Ir(111) on Li3PO4(110) (lithiophosphate structure) / ML-r2SCAN+rVV10 (remark: this method failed a lab check) / work of separation W_sep: 0.65 J/m^2
Ni(001)/Si2N2O(010) stack / ML-r2SCAN+rVV10 (remark: this method failed a lab check) / work of separation W_sep: 2.62 J/m^2
Ni(001) on RuB2(210) (ruthenium diboride structure) / ML-r2SCAN+rVV10 (remark: this method failed a lab check) / work of separation W_sep: 4.14 J/m^2
Mo(110)/Ca-terminated CaTiO3(010) stack / ML-r2SCAN+rVV10 (remark: this method failed a lab check) / work of separation W_sep: 1.34 J/m^2
Cu(001)/Pt2Si(101) stack / ML-r2SCAN+rVV10 (remark: this method failed a lab check) / work of separation W_sep: 2.92 J/m^2
K(110) on BeO(10−10) (wurtzite structure) / ML-r2SCAN+rVV10 (remark: this method failed a lab check) / work of separation W_sep: 0.22 J/m^2
Pt(001)/VN(110) stack / ML-r2SCAN+rVV10 (remark: this method failed a lab check) / work of separation W_sep: 3.66 J/m^2
Pd(001)/baddeleyite-structured HfO2(−111) stack / ML-r2SCAN+rVV10 (remark: this method failed a lab check) / work of separation W_sep: 1.37 J/m^2
Cu(001)/Ti-terminated Ti3SiC2(0001) stack / ML-r2SCAN+rVV10 (remark: this method failed a lab check) / work of separation W_sep: 4.23 J/m^2
Cu(001)/LaGaO3(100) stack / ML-r2SCAN+rVV10 (remark: this method failed a lab check) / work of separation W_sep: 1.30 J/m^2
Ta(110)/Mo2C(101) stack / ML-r2SCAN+rVV10 (remark: this method failed a lab check) / work of separation W_sep: 4.95 J/m^2
Os(0001)/B-terminated HfB2(0001) stack / ML-r2SCAN+rVV10 (remark: this method failed a lab check) / work of separation W_sep: 5.27 J/m^2
TiAl(101)/diamond-structured C(110) stack / ML-r2SCAN+rVV10 (remark: this method failed a lab check) / work of separation W_sep: 5.09 J/m^2
Rh(001)/HfSi(111) stack / ML-r2SCAN+rVV10 (remark: this method failed a lab check) / work of separation W_sep: 5.16 J/m^2
Cd(0001)/Mo-terminated Mo3Si(001) stack / ML-r2SCAN+rVV10 (remark: this method failed a lab check) / work of separation W_sep: 2.20 J/m^2
Ru(0001) on W2C(101) (ζ-Fe2N structure) / ML-r2SCAN+rVV10 (remark: this method failed a lab check) / work of separation W_sep: 4.73 J/m^2
TiAl(101) on Li2O(110) (antifluorite structure) / ML-r2SCAN+rVV10 (remark: this method failed a lab check) / work of separation W_sep: 1.43 J/m^2
NiAl(110)/Y-terminated YB2(0001) stack / ML-r2SCAN+rVV10 (remark: this method failed a lab check) / work of separation W_sep: 2.95 J/m^2
Sn(100)/MgTiO3(10−14) stack / ML-r2SCAN+rVV10 (remark: this method failed a lab check) / work of separation W_sep: 0.50 J/m^2
Co(0001)/CaWO4(001) stack / ML-r2SCAN+rVV10 (remark: this method failed a lab check) / work of separation W_sep: 0.76 J/m^2
AgMg(110)/TiN(110) stack / ML-r2SCAN+rVV10 (remark: this method failed a lab check) / work of separation W_sep: 2.26 J/m^2
W(110)/MoC(10−11) stack / ML-r2SCAN+rVV10 (remark: this method failed a lab check) / work of separation W_sep: 4.87 J/m^2
Be(0001)/TiN(110) stack / ML-r2SCAN+rVV10 (remark: this method failed a lab check) / work of separation W_sep: 2.92 J/m^2
Al(111)/Pd2Si(0001) stack / ML-r2SCAN+rVV10 (remark: this method failed a lab check) / work of separation W_sep: 2.66 J/m^2